Estimated by a model fitted to DFT

## monoclinic HfO₂ (space group P2₁/c, no. 14), Hᵢ–Liᵢ pair
surrogate HSE results
binding energy Eb (energy released on pairing) for neutral defects: 3.36 eV